Estimates, from a fitted model

For each compound: ML-estimated Debye temperature [K]; ML-estimated thermal conductivity k [W m⁻¹ K⁻¹]; ML-estimated volume per atom [Å³]; ML-estimated compression modulus [GPa]; ML-estimated heat of formation [eV/atom]
Ta$_{0.4}$Nb$_{1.6}$Al$_{20.2}$: 438 20.5 16.82 93 -0.18
Ba$_{3}$O$_{6}$PtZn: 324 1.26 15.50 112 -2.24
B5Cu3Ir9: 294 17.4 11.77 269 -0.21
CsSi$_{7}$: 432 11.5 20.6 81 -0.07
Ce1 Ge2 Pt2: 215 12.8 18.81 133 -0.93
Pr1 Ru4 Si6: 460 10.4 15.08 184 -0.67
BaSr2S3: 286 3.75 29.1 50 -2.43
PPdRh: 323 19.7 13.62 191 -0.69
Nb$_{20.4}$Si$_{0.1}$Ru$_{5.7}$Ge$_{3.8}$: 410 13.3 16.59 224 -0.34
Ba6Ru2N6O: 227 1.43 21.2 58 -0.94
CsNa5Sm2Al2Te9: 159 0.59 33.6 20.4 -1.17
Cu$_{2}$Se$_{4}$SnSr: 218 0.86 25.1 42.8 -0.82
Pr$_{0.75}$V$_{0.25}$: 156 3.70 29.1 35.6 0.03
Mo$_{0.93}$Re$_{0.07}$: 447 90 15.45 276 -0.02
Im-3m Mo0.79Re0.21: 420 48.3 15.34 286 -0.01